Machine-learning estimates for known or invented materials (not simulated directly).

Crystal & Symmetry & Theory & Bulk over shear modulus \\
\hline
ZrZnAlGe & Pmmm & ML-DFT (r2SCAN) & 1.83 \\
C₂H₁₀Cl₂N₂O & P4̄m2 & ML-r2SCAN+rVV10 & 2.55 \\
Te₂FeRh₂ & Immm & ML-DFT (r2SCAN) & 2.45 \\
LiSr₂IrO₆ & P2₁/c & ML-DFT (r2SCAN) & 2.09 \\